Machine-learning estimates, not calculations

monoclinic HfO2 in P21/c, Fe on Hf's site next to Ta on Hf's site / surrogate HSE06 / binding energy (positive if they attract) (Fermi level at the host's own trapped hole's level): -0.18 eV
4H-SiC in P63mc, As on C's site next to a vacancy of C / surrogate HSE06 / binding energy (positive if they attract) (As_C(+1) + v_C(-2) → As_C–v_C(-1)): 2.11 eV
beta-Ga2O3 in C2/m, #12, substitutional lanthanum on the gallium site neighboring substitutional sulfur on the oxygen site / surrogate HSE06 / binding energy (positive if they attract) (Fermi level at the conduction band's bottom): -0.24 eV
α-Al2O3 in R-3c, #167, substitutional lithium on the aluminum site neighboring an interstitial lithium atom / ML-estimated HSE06 / binding energy (positive if they attract) (Li_Al(+1) + Li_i(+1) → Li_Al–Li_i(+2)): 0.31 eV